Rough figures, taken from calculations and perturbed at random.

The binding energy (positive if they attract) (B_Si(-1) + Cl_C(+1) → B_Si–Cl_C(0)) that approximate r²SCAN assigns to a B substitutional on Si paired with a Cl substitutional on C in 4H-silicon carbide is 2.51 eV.
The approximate HSE value of the binding energy (positive if they attract) (Zn_Cu(-1) + Zn_Cu(0) → Zn_Cu–Zn_Cu(-1)) for Zn on Cu's site next to Zn on Cu's site in Cu2O (Pn-3m) (remark: the host may rearrange around Zn_Cu–Zn_Cu(-1)) is 1.5 eV.
The binding energy (positive if they attract) (Al_Mg(+1) + Ti_Mg(+1) → Al_Mg–Ti_Mg(+2)) obtained with approximate PBE0 for an Al substitutional on Mg paired with a Ti substitutional on Mg in magnesium oxide (Fm-3m, No. 225) is 0.0 eV.
Question: For a C substitutional on Ga paired with a Ge substitutional on Ga in wurtzite gallium nitride, what is the binding energy (positive if they attract) (Fermi level at mid-gap) in approximate HSE? Answer: about -0.1 eV.
At the approximate HSE level, the binding energy (positive if they attract) (Fermi level at the conduction band's bottom) for a B substitutional on Si paired with a Sn substitutional on Si in low quartz (silica) (remark: the host may rearrange around B_Si–Sn_Si(-3); B_Si–Sn_Si(-3) may not be converged) is about 0.65 eV.
Based on approximate r²SCAN, the binding energy (positive if they attract) (B_Si(-1) + Mg_Si(0) → B_Si–Mg_Si(-1)) for a B substitutional on Si paired with a Mg substitutional on Si in 4H-silicon carbide (P6_3mc, No. 186) (remark: B_Si–Mg_Si can rearrange into a lower defect) is estimated at about 0.11 eV.
The binding energy (positive if they attract) (Be_In(-1) + P_In(+2) → Be_In–P_In(+1)) obtained with approximate r²SCAN for a Be substitutional on In paired with a P antisite on the In site in zinc-blende indium phosphide is about 0.58 eV.
Note on a Ca substitutional on Al paired with a N substitutional on O in α-alumina (remark: Ca_Al–N_O(+5) may not be converged): binding energy (positive if they attract) (Ca_Al(+2) + N_O(+3) → Ca_Al–N_O(+5)) with approximate HSE is about 1.85 eV.
For reference, the approximate PBE0 binding energy (positive if they attract) (Sc_Al(0) + Ti_Al(+1) → Sc_Al–Ti_Al(+1)) for a Sc substitutional on Al paired with a Ti substitutional on Al in 2H-aluminum nitride is about 0.2 eV.
The approximate HSE number for the binding energy (positive if they attract) (C_Al(+1) + Ca_Al(-1) → C_Al–Ca_Al(0)) of a C substitutional on Al paired with a Ca substitutional on Al in alpha-alumina is 1.01 eV.
